Estimates, from a fitted model

Columns: ML-estimated band gap [eV]; ML-estimated formation enthalpy per atom [eV/atom]; ML-estimated melting point T_m [kelvins]
CsZr0.25W1.75O6 3.44 -2.40 1331
Hf0.15AsS0.85 1.33 -0.46 855
monoclinic GePPd (Cc, No. 9) 0.77 -0.42 1089
NaInS0.3Se1.7 2.56 -0.97 1072
Zr0.873Ti0.097Se2 0.81 -1.46 1518
Al0.13In0.87P 1.68 -0.40 1298
Na2Si2Cd3O8 3.88 -2.24 1475
Cd0.2Mg0.8Te 2.78 -0.94 1330